These calculated values have been blurred a little, so none is exact

Si2N2O in Cmc21, N at a site normally held by O adjacent to B at a site normally held by Si | approximate HSE06 | binding energy with pair and constituents neutral 1.08 eV